1. a-Ga–Si–Y–Sn–O (11.4 at.% Ga, 8.8 at.% Si, 8.4 at.% Y, 8.1 at.% Sn and 63.4 at.% O): ML-r²SCAN (remark: a learned potential made the glass) static relative permittivity 11.7
2. Rb3SbTe4 in Cmc2_1: ML-r²SCAN ε(0) 8.5
3. In3ThNa22Cl30 in C2/m: ML-r2SCAN+rVV10 effective hole mass 8.7 m0
4. IrCu3Cs2F12 in R-3m: ML-r²SCAN bulk modulus B0 41.2 GPa
5. PdUNa2O6 in P4_2/m: ML-r2SCAN+rVV10 formation energy -2.09 eV per atom
6. Ho3YS6 in P2_1/m, single Ho ↔ Y site swap, charge: 0: ML-r²SCAN formation energy of a close antisite pair 0.20 eV
7. NiScGeF2 in I4mm: ML-r²SCAN Drude plasma energy ħΩ_p 4.48 eV
8. InGd3O in Pm-3m, (100) surface: ML-r2SCAN+rVV10 E_surf 1.21 J m⁻²
9. a-GeSiTeSe (atomic ratio Ge:Si:Te:Se = 20:6:48:26): ML-r2SCAN+rVV10 (remark: a learned potential made the glass) Young's modulus of elasticity 17.5 GPa
10. Nb2CoP2PdS10 in P-6: ML-r²SCAN bulk modulus B0 24.3 GPa
11. CaScAsF2 in P-1: ML-HSE06 predicted band gap Eg 1.56 eV
12. Mg3Ni2 in P-3m1: ML-r²SCAN ρ(300 K) 8.2 μΩ·cm
13. BaZrI6O18 in P-1, substitutional polonium on the iodine site (Po_I), growth conditions giving the lowest defect formation energy: ML-r2SCAN with HSE06 band edges (remark: further charges may be stable) formation energy for EF in the middle of the band gap 0.83 eV
14. C2H7Cl2MnNO2 in C2/c: ML-HSE06 predicted band gap Eg 5.45 eV
15. Al0.6875Ga0.3125N/In0.0625Al0.375Ga0.5625N heterostructure, pseudomorphic on InN(0001): ML-HSE06 with spin–orbit coupling (remark: this method failed a lab check) hole barrier from Al0.6875Ga0.3125N into In0.0625Al0.375Ga0.5625N -0.09 eV
16. CuHfLiGeS4 in I-4, (100) surface: ML-r²SCAN E_surf 0.35 J m⁻²